Output of a DFT surrogate:

- CaWN3 (space group C2/m): ML-r2SCAN estimated band gap 1.24 eV
- RaZn2O3 (space group Cmc21): ML-PBE0 (remark: without LO-TO splitting) highest optical phonon frequency at Γ 588 cm^-1
- Si₀.₈₁₂₅Ge₀.₁₅₆₂₅Sn₀.₀₃₁₂₅–Si heterointerface, pseudomorphic on Si(110): ML-HSE06+SOC (remark: this method failed a lab check) VBO (first layer − the second layer) 0.31 eV
- Na₂Ag (space group P4/mmm): ML-r2SCAN free-carrier plasma frequency 5.49 eV